Values estimated by a neural network (not simulated directly).

* AgNbO3/La0.5Y0.5Al0.75Lu0.25O3 on SrTiO3(001): an ML model of a dielectric-dependent hybrid with spin–orbit coupling (remark: this method failed a lab check) electron barrier from the first layer into the second 3.91 eV
* KNbO3/YInO3 on PbZr0.5Hf0.5O3(001): an ML model of a dielectric-dependent hybrid with spin–orbit coupling (remark: this method failed a lab check) electron barrier from the first layer into the second 1.64 eV
* lead metastannate/PbHf0.75Sn0.25O3 heterojunction on a (001) Ba0.5Pb0.5Hf0.25Sn0.75O3 substrate: an ML model of a dielectric-dependent hybrid with spin–orbit coupling (remark: this method failed a lab check) electron barrier from the first layer into the second 0.74 eV
* β-Al0.5In0.25Ga1.25O3/β-AlGaO3 heterojunction on a (010) β-Al0.25Ga1.75O3 substrate: an ML model of a dielectric-dependent hybrid with spin–orbit coupling (remark: this method failed a lab check) electron barrier from the first layer into the second 0.89 eV
* β-Al1.5In0.25Ga0.25O3/β-Al0.5In0.5GaO3 on β-Al1.5Ga0.5O3(010): an ML model of a dielectric-dependent hybrid with spin–orbit coupling (remark: this method failed a lab check) electron barrier from the first layer into the second -1.19 eV
* Ba0.5Pb0.5TiO3/potassium niobate heterojunction on a (001) BaTiO3 substrate: an ML model of a dielectric-dependent hybrid with spin–orbit coupling (remark: this method failed a lab check) electron barrier from the first layer into the second -0.42 eV
* calcium stannate/K0.5Ag0.5Ta0.5Nb0.5O3 heterojunction on a (001) KNb0.5Sb0.5O3 substrate: an ML model of a dielectric-dependent hybrid with spin–orbit coupling (remark: this method failed a lab check) electron barrier from the first layer into the second -0.82 eV
* SrZr0.5Ti0.5O3/strontium titanate heterojunction on a (001) YGaO3 substrate: an ML model of a dielectric-dependent hybrid with spin–orbit coupling (remark: this method failed a lab check) electron barrier from the first layer into the second -0.70 eV
* silver niobate/PbHf0.25Sn0.75O3 heterojunction on a (001) LaIn0.5Lu0.5O3 substrate: an ML model of a dielectric-dependent hybrid with spin–orbit coupling (remark: this method failed a lab check) electron barrier from the first layer into the second 1.09 eV
* SrSn0.75Ti0.25O3/Ca0.5Pb0.5Zr0.5Hf0.5O3 heterojunction on a (001) SrHf0.75Ti0.25O3 substrate: an ML model of a dielectric-dependent hybrid with spin–orbit coupling (remark: this method failed a lab check) electron barrier from the first layer into the second 0.79 eV
* Sr0.5Pb0.5Hf0.5Ti0.5O3/PbSnO3 on SrTiO3(001): an ML model of a dielectric-dependent hybrid with spin–orbit coupling (remark: this method failed a lab check) electron barrier from the first layer into the second -0.60 eV
* β-Ga2O3/β-Al0.5In0.5GaO3 heterojunction on a (001) β-In0.25Ga1.75O3 substrate: an ML model of a dielectric-dependent hybrid with spin–orbit coupling (remark: this method failed a lab check) electron barrier from the first layer into the second 0.06 eV
* potassium tantalate/Ba0.5Pb0.5SnO3 heterojunction on a (001) Ba0.5Sr0.5Hf0.75Ti0.25O3 substrate: an ML model of a dielectric-dependent hybrid with spin–orbit coupling (remark: this method failed a lab check) electron barrier from the first layer into the second -0.53 eV
* β-In0.5Ga1.5O3/β-Al1.25In0.5Ga0.25O3 heterojunction on a (010) β-Al0.25Ga1.75O3 substrate: an ML model of a dielectric-dependent hybrid with spin–orbit coupling (remark: this method failed a lab check) electron barrier from the first layer into the second 0.92 eV
* PbZr0.25Hf0.75O3/calcium zirconate heterojunction on a (001) Sr0.5Pb0.5SnO3 substrate: an ML model of a dielectric-dependent hybrid with spin–orbit coupling (remark: this method failed a lab check) electron barrier from the first layer into the second 1.61 eV
* strontium stannate/KTa0.5Nb0.5O3 heterojunction on a (001) SrSnO3 substrate: an ML model of a dielectric-dependent hybrid with spin–orbit coupling (remark: this method failed a lab check) electron barrier from the first layer into the second -0.46 eV
* PbSnO3/SrHf0.25Ti0.75O3 on NdGaO3(001): an ML model of a dielectric-dependent hybrid with spin–orbit coupling (remark: this method failed a lab check) electron barrier from the first layer into the second -0.07 eV
* BiIn0.75Lu0.25O3/LaAl0.5Y0.5O3 heterojunction on a (001) Ba0.5Sr0.5Zr0.25Sn0.75O3 substrate: an ML model of a dielectric-dependent hybrid with spin–orbit coupling (remark: this method failed a lab check) electron barrier from the first layer into the second 2.19 eV
* potassium tantalate/strontium stannate heterojunction on a (001) Ba0.5Pb0.5Zr0.5Ge0.5O3 substrate: an ML model of a dielectric-dependent hybrid with spin–orbit coupling (remark: this method failed a lab check) electron barrier from the first layer into the second 0.07 eV
* KTa0.75Nb0.25O3/PbHf0.75Ti0.25O3 heterojunction on a (001) Ba0.5Pb0.5SnO3 substrate: an ML model of a dielectric-dependent hybrid with spin–orbit coupling (remark: this method failed a lab check) electron barrier from the first layer into the second 0.71 eV
* β-Al1.5In0.25Ga0.25O3/β-Al0.75In0.5Ga0.75O3 heterojunction on a (−201) β-Al1.25In0.5Ga0.25O3 substrate: an ML model of a dielectric-dependent hybrid with spin–orbit coupling (remark: this method failed a lab check) electron barrier from the first layer into the second -0.72 eV
* strontium stannate/calcium zirconate heterojunction on a (001) Ba0.5Pb0.5HfO3 substrate: an ML model of a dielectric-dependent hybrid with spin–orbit coupling (remark: this method failed a lab check) electron barrier from the first layer into the second 2.15 eV
* β-Al0.5Ga1.5O3/β-Al1.25Ga0.75O3 heterojunction on a (−201) β-Ga2O3 substrate: an ML model of a dielectric-dependent hybrid with spin–orbit coupling (remark: this method failed a lab check) electron barrier from the first layer into the second 0.69 eV
* β-In0.25Ga1.75O3/β-Al1.25Ga0.75O3 heterojunction on a (001) β-Al0.25In0.25Ga1.5O3 substrate: an ML model of a dielectric-dependent hybrid with spin–orbit coupling (remark: this method failed a lab check) electron barrier from the first layer into the second 1.18 eV
* β-Al1.5Ga0.5O3/β-In0.25Ga1.75O3 heterojunction on a (010) β-In0.25Ga1.75O3 substrate: an ML model of a dielectric-dependent hybrid with spin–orbit coupling (remark: this method failed a lab check) electron barrier from the first layer into the second -1.58 eV
* β-AlIn0.5Ga0.5O3/β-Al0.5Ga1.5O3 on β-Al0.75Ga1.25O3(001): an ML model of a dielectric-dependent hybrid with spin–orbit coupling (remark: this method failed a lab check) electron barrier from the first layer into the second 0.35 eV
* silver niobate/BiAl0.25Sc0.75O3 heterojunction on a (001) BiGa0.75Sc0.25O3 substrate: an ML model of a dielectric-dependent hybrid with spin–orbit coupling (remark: this method failed a lab check) electron barrier from the first layer into the second 1.26 eV
* β-AlIn0.5Ga0.5O3/β-AlGaO3 on β-Al0.75Ga1.25O3(−201): an ML model of a dielectric-dependent hybrid with spin–orbit coupling (remark: this method failed a lab check) electron barrier from the first layer into the second 0.67 eV
* BiAl0.75Sc0.25O3/KTa0.75Nb0.25O3 heterojunction on a (001) SrTiO3 substrate: an ML model of a dielectric-dependent hybrid with spin–orbit coupling (remark: this method failed a lab check) electron barrier from the first layer into the second -0.26 eV
* lead zirconate/potassium tantalate heterojunction on a (001) BaTiO3 substrate: an ML model of a dielectric-dependent hybrid with spin–orbit coupling (remark: this method failed a lab check) electron barrier from the first layer into the second -0.43 eV
* β-Al1.5Ga0.5O3/β-Al0.75In0.5Ga0.75O3 on β-Ga2O3(−201): an ML model of a dielectric-dependent hybrid with spin–orbit coupling (remark: this method failed a lab check) electron barrier from the first layer into the second -1.02 eV
* KTa0.75Nb0.25O3/sodium antimonate heterojunction on a (001) SrHfO3 substrate: an ML model of a dielectric-dependent hybrid with spin–orbit coupling (remark: this method failed a lab check) electron barrier from the first layer into the second -1.23 eV